Estimates from a network trained on simulations:

According to ML-r²SCAN, the Er$_{3}$Si$_{5}$/GaN(10$\bar{1}$0) interface has an interfacial energy σ of 0.12 J/m^2.
According to ML-HSE06, Dy1 Ga1 O3(100) (#62) (from the bulk band edges) (remark: 4f levels left out) has an ionisation energy of 7.83 eV.
At the ML-r2SCAN+U and PBEsol+U level, CuNi2AsO6 (P1) shows a low-frequency dielectric constant of 15.9.
According to ML-r2SCAN+rVV10 on a learned potential's paths, Bi diffusion via vacancies in Au3 Bi4 Sm3 (#220) (ion charge: -2, path: the easiest) has a barrier height for migration of 1.24 eV.